Surrogate-model predictions

P4/nmm CaHBr(001) on top of Fd-3m La2Sn2O7(100); surrogate r2SCAN+rVV10; work of separation: 0.5 J m⁻²
Pm-3m HfRu(111) on P4/mbm YB4(100); surrogate r2SCAN+rVV10; work of separation: 3.54 J m⁻²